Machine-learning estimates for known or invented materials (not calculations)

With ML-r2SCAN+rVV10, we obtain for Cs7AsTe2 (#11) an electron effective mass of 0.32 electron masses.
With ML-r2SCAN with HSE06's shift, we obtain for amorphous Cu57Y43 oxide (remark: a learned potential made the glass; this method failed a lab check) an estimated Tauc gap of 3.69 eV.
Calculations on ZnInAlSnOx glass (Zn:In:Al:Sn = 71:14:11:4) with ML-r2SCAN+rVV10 (remark: a learned potential made the glass) yield a density of 5.57 g/cm³.
Calculations on the ScF3 (110) [Pm-3m]/GeTe (11-20) [R3m] heterojunction with ML-r2SCAN+rVV10 with HSE06 band edges yield a valence offset (film less substrate) of -6.58 eV.
Calculations on S(i) in CsSnBr3 (#62) with an ML model of the study of a defect (r2SCAN+rVV10, against HSE06's band edges) (remark: further charges may be stable) yield a defect's formation energy in mid-gap, under the growth that favours it of 1.14 eV.
Calculations on the (10-11) surface of TiNbGa (P63/mmc) with an ML model of the study of adsorption in HSE06 (starting from r2SCAN's structures) yield an adsorption energy of NH3 by HSE06 of -1.27 eV.
Calculations on Re6C2N (#63) with ML-r²SCAN yield a shear modulus of 247 GPa.
Calculations on Cd2Si5Se12 (P21) with ML-r²SCAN yield a bulk modulus of 22.1 GPa.
With ML-r²SCAN, we obtain for Ca2Pt4In3As (#115) an estimated band gap of 0.00 eV.
Calculations on Na4Sr4ZrTiO10 (P4) with ML-r²SCAN yield a bulk modulus of 83 GPa.
With ML-r2SCAN with HSE06 band edges, we obtain for an AuPb2 contact to 4H-SiC (0001) (remark: this method failed a lab check) an electron barrier of 1.44 eV.
Calculations on Tl2Cu3Si (010) (#8) with ML-r²SCAN yield a work function of 3.94 eV.
Calculations on single-layer GaS supported on Ti (10-11) with ML-r2SCAN+rVV10 with HSE06 band edges (remark: this method failed a lab check) yield an electron barrier of 1.70 eV.
Calculations on the (Ru_Ti + Ti_Ru) defect complex in Ti6Ru6AsP5 (#189) (charge: 0) with ML-r²SCAN yield an energy to exchange two nearby atoms of 1.37 eV.
With ML-r2SCAN+rVV10 with HSE06 band edges, we obtain for monolayer BiOI on ZrSiTe (remark: this method failed a lab check) an electron barrier of 0.10 eV.
With ML-r²SCAN, we obtain for HgBe3S4 (#160) an electronic permittivity of 5.79.
With ML-r2SCAN+rVV10 with HSE06 band edges, we obtain for P4/nmm BiOCl(001) on P-4m2 Si3Ge(110) [diamond structure (100)] a valence offset (film less substrate) of -3.36 eV.
Calculations on amorphous Ge27Se26Nb47 with ML-r2SCAN+rVV10 (remark: a learned potential made the glass) yield a density of 6.79 g/cm³.
With ML-r2SCAN+rVV10, we obtain for indium zirconium oxide glass (Zr/(In+Zr) = 0.05) (remark: a learned potential made the glass) a Young's modulus of 110 GPa.
Calculations on TcGe (#191) with ML-GGA-PBEsol yield a formation energy of -0.09 eV per atom.
Calculations on Sn in Pd at 750 K with ML-r²SCAN yield a free energy of segregation to grain boundaries of -0.23 eV.
With ML-HSE06, we obtain for Ta2TiBe5VN9 (#3) an estimated band gap of 1.57 eV.
Calculations on RbCrPo2 (#119) with ML-r2SCAN+rVV10 yield a plasma frequency of 1.91 eV.
With ML-HSE06+SOC, we obtain for the Zn0.375Cd0.625S0.6875Te0.3125–In0.375Ga0.625As0.8125Sb0.1875 heterointerface, strained to In0.625Al0.375As (001) (remark: this method failed a lab check) a hole barrier from the first layer into the second of -0.75 eV.